Rough figures, taken from calculations and perturbed at random

1. WSe2 (space group P63/mmc), interstitial Zr atom with charge +2, bulk 2H, unpaired electrons: 2: approximate r2SCAN (remark: r2SCAN's barrier changed by -0.15 eV from the smaller supercell to the larger, so it may not be converged in the cell's size) migration barrier (within the (0 0 1) plane) 0.75 eV
2. β-Ga2O3, Be on Ga's site next to interstitial Ga: approximate HSE06 (remark: Be_Ga–Ga_i(+2) has rearranged away from the named sites; the host may rearrange around Be_Ga–Ga_i(0); at or just beyond a band edge in HSE06) E_C − ε(+2/0) -0.61 eV
3. antiferrodistortive SrTiO3, vacancy left by a missing Sr atom next to the Sc-on-Ti substitution: approximate HSE06 (remark: sensitive to the host's soft mode; the perfect host can distort, which the reference lacks; the host may rearrange around Sc_Ti–v_Sr(0); the host may rearrange around v_Sr(0)) binding energy (positive if they attract) (between neutral defects) 0.32 eV
4. wurtzite GaN (space group P63mc), In substituting for Ga immediately neighbouring interstitial N: approximate HSE06 binding energy in the neutral charge state -0.48 eV
5. HfO2 (space group Pca21), Si on Hf's site next to interstitial H: approximate HSE06 binding energy for E_F pinned at mid-gap 0.79 eV
6. wurtzite ZnO, Si substituting for Zn next to Si on the Zn sublattice: approximate HSE06 (remark: Si_Zn–Si_Zn(+4) may not be converged; at or just beyond a band edge in HSE06) ε(+4/+2) referenced to the valence band edge 2.99 eV
7. silicon, As on the Si site paired with a Si vacancy, q = -1, unpaired electrons: 2: approximate HSE06 (remark: If the spin changes on the way, to 0 unpaired electrons, the barrier in r2SCAN could be as low as 1.15 eV; If the spin changes on the way, to 0 unpaired electrons, the barrier in HSE06 could be as low as 1.19 eV) rate-limiting migration barrier (in all three dimensions) 1.32 eV
8. 4H-SiC, oxygen interstitial: approximate HSE06 0/-2 ionization level above the VBM 2.65 eV
9. Ge (space group Fd-3m), Mo migration by the interstitial mechanism, diamond-cubic, charge 0: approximate r2SCAN (remark: At the highest saddle the closed shell isn't the lowest electronic state; If the spin changes on the way, to 2 unpaired electrons, the barrier in r2SCAN in the smaller cell could be as low as 0.80 eV; If the spin changes on the way, to 4 unpaired electrons, the barrier in r2SCAN could be as low as 0.80 eV; If the spin changes on the way, to 4 unpaired electrons, the barrier in HSE06 could be as low as 0.87 eV) long-range migration barrier (in all three dimensions) 1.25 eV
10. sinoite (Si2N2O), H_i-H_i pair: approximate HSE06 binding energy (positive if they attract) (Fermi level at the valence band's top) -0.53 eV
11. rhombohedral LiTaO3, La interstitial [+3]: approximate r2SCAN energy barrier for diffusion (excluding formation) (within the (0 0 1) plane) 5.22 eV
12. zinc-blende InP (space group F-43m), Sn substituting for In directly beside the O_P substitutional defect: approximate HSE06 fixed-charge binding energy (q = 0) 1.26 eV
13. wurtzite AlN, one Ti atom in place of a host Al atom next to substitutional Y on the Al site: approximate HSE06 depth of the +1/0 level below the CBM 2.37 eV
14. ZrO2, interstitial Ge in charge state +4, monoclinic: approximate HSE06 migration barrier (within the (1 0 0) plane) 2.31 eV
15. bulk hexagonal BN, N vacancy: approximate HSE06 E(+1/0) − E_VBM 3.28 eV
16. Hf0.5Zr0.5O2 in hafnia's polar orthorhombic form, with Hf and Zr in alternate (001) planes, La-on-Hf substitution and Mg at a site normally held by Hf side by side: approximate HSE06 (remark: the host may rearrange around La_Hf–Mg_Hf(+2); the host may rearrange around La_Hf–Mg_Hf(+1)) +2/+1 charge-state transition energy above the VBM 0.19 eV
17. α-Al2O3, V_Al vacancy beside substitutional carbon on the aluminum sublattice: approximate HSE06 (remark: v_Al can rearrange into a lower defect) fixed-charge binding energy for C_Al(+1) + v_Al(-2) → C_Al–v_Al(-1) 2.09 eV
18. rutile SnO2 (space group P42/mnm), Nb on Sn's site next to Sb on Sn's site: approximate HSE06 charge-conserving binding energy for Nb_Sn(+1) + Sb_Sn(+1) + e⁻ → Nb_Sn–Sb_Sn(+1) 0.09 eV
19. zinc-blende GaSb, gallium in place of one antimony atom paired with a tellurium atom occupying an antimony site: approximate HSE06 (remark: Ga_Sb(0) may not be converged) neutral-state association energy 1.02 eV
20. In2O3, Li atom at an interstitial site carrying total charge +1, bixbyite: approximate r2SCAN migration barrier (in all three dimensions) 0.17 eV
21. α-quartz SiO2, As_Si substitution paired with S at an O site: approximate HSE06 (remark: S_O(+2) may not be converged; the host may rearrange around S_O(+2)) equilibrium binding energy at the valence band's top -0.62 eV
22. BeO, Cr interstitial in the +3 charge state, wurtzite, unpaired electrons: 3: approximate r2SCAN migration barrier (within the (0 0 1) plane) 1.58 eV
23. β-Si3N4, extra O atom between lattice sites next to O occupying one N site: approximate HSE06 (remark: the host may rearrange around O_i(-2)) binding energy of the complex formed via O_N(+1) + O_i(-2) → O_N–O_i(-1) 3.44 eV
24. zinc-blende SiGe, vacancy left by a missing Si atom and interstitial H on neighbouring sites, an ordered alloy: approximate HSE06 transition level for 0/-1 relative to the VBM -0.23 eV